Every entry in this file is a machine-learned estimate of what the listed functional would return, not a calculated or measured result. Some random noise has been added.

Based on estimated r2SCAN, the interfacial work of separation for rock salt-type VN(001) covered first with O at 9.3 atoms per nm² and then with Al(001) (remark: not checked against measurements) is estimated at about 0.64 J/m2.
At the estimated r2SCAN level, the interfacial work of separation for the Al(111)/TiSi-ended Ti5Si3(0001) (Mn5Si3 structure) stack with an amount of F equivalent to 0.57 ML between the layers (remark: not checked against measurements) is 1.07 J/m².
Method: estimated r2SCAN; property: relaxed separation work (lower of the values for leaving the impurity on the film or on the substrate); structure: an overlayer of Cu(111) on Sc-ended ScB2(0001) (aluminium diboride structure) with 9.1e14 atoms/cm² of B at the buried interface (remark: not checked against measurements); value: 3.7 J/m².
In this work, the relaxed separation work for the Cu(111)/MnP-type NiGe(011) interface after the addition of C at a dose of 5.6e14 cm^-2 (remark: not checked against measurements) at the estimated r2SCAN level is 2.1 J/m2.
Using estimated r2SCAN+rVV10, we find that the relaxed adhesion energy (work per area to split the interface, minimized over which surface keeps the impurity) for W(110) in contact with Si-ended FeSi-type CoSi(111) across an interface containing 1.1e15 Si atoms per square centimetre (remark: this method has passed no lab check, and failed one on pairs that react) is 3.7 J/m².
The relaxed work of separation (impurity left on the energetically preferred surface) for a film of Cu(001) on ZrC(110) (rock salt structure) with 4.5 atoms/nm² of F at the interface (remark: this method has passed no lab check, and failed one on pairs that react), according to estimated r2SCAN+rVV10, is 1.9 J/m2.
